Surrogate-model predictions

crystal, functional, remark, result
VH2(110)/CuBS2(101), ML-predicted r2SCAN+rVV10, this method failed a lab check: work of separation, ideal work of separation (W_sep) 1.4 J/m²
Na(110) on CaTiO3(100) (orthorhombic perovskite structure), ML-predicted r2SCAN+rVV10, this method failed a lab check: a work of adhesion's change between two substrates, separation work 0.8 J/m²
Zr2Ni(110)/Ti(10-10), ML-predicted r2SCAN+rVV10, -, ideal work of separation (W_sep) 4 J/m²
Pm-3m ScAl3(100) on Amm2 BaTiO3(100), ML-predicted r2SCAN+rVV10, this method failed a lab check: work of separation, ideal work of separation (W_sep) 2.4 J/m²
Ni(100)/FeNi3(111), ML-predicted r2SCAN+rVV10, -, ideal work of separation (W_sep) 4.3 J/m²
NbB2(11-20)/monoclinic Ga2O3(100), ML-predicted r2SCAN+rVV10, this method failed a lab check: work of separation, ideal work of separation (W_sep) 1 J/m²
CoAl(110)/rhombohedral InSe(0001), ML-predicted r2SCAN+rVV10, this method failed a lab check: work of separation, ideal work of separation (W_sep) 0.8 J/m²
ZrSi2(010)/TmTl(110), ML-predicted r2SCAN+rVV10, -, ideal work of separation (W_sep) 2.6 J/m²
KInTe2(110)/Hf2N2S(01-11), ML-predicted r2SCAN+rVV10, -, ideal work of separation (W_sep) 0.4 J/m²
MgTiO3(0001)/AlSb(111)A, ML-predicted r2SCAN+rVV10, -, ideal work of separation (W_sep) 1.2 J/m²
R-3m BaNiF6(10-10) on P63mc CdSe(10-10), ML-predicted r2SCAN+rVV10, -, ideal work of separation (W_sep) 0.6 J/m²
hexagonal NbN(10-10)/TiSb2(101), ML-predicted r2SCAN+rVV10, -, ideal work of separation (W_sep) 1.3 J/m²